Surrogate-model predictions

- Pt(100) on top of Cu2SnTe3(010): ML-r2SCAN+rVV10 work of separation 2.51 J/m2
- Ta2GaC(0001) on top of FePd(101): ML-r2SCAN+rVV10 work of separation 4.77 J/m2